Compound	Symmetry	Method	ħω_p [eV]
HfIr6Zn5	Cmmm, No. 65	ML-DFT (r2SCAN)	5.7
SrAg2AsS4	P3m1, No. 156	ML-DFT (r2SCAN)	2.0